Crystal; Symmetry; Theory; Result
CsSc(TeO4)2; P-3m1; ML-DFT-HSE06; predicted spin-orbit-corrected direct band-gap energy 4.66 eV
triclinic Zn2GaCoRuPt4; P1, triclinic; ML-DFT-r2SCAN; resistivity–mean free path product along the worst axis 27.2 ×10⁻¹⁶ Ω m²
Sc4MgAu3; P4/mmm; ML-DFT-r2SCAN; interband contribution to ε2 at 3 eV 8.0
cubic Ba4Mg15Al5Zn8; Fm-3m, cubic; ML-DFT-r2SCAN; energy of the lowest plasmon mode 10.7 eV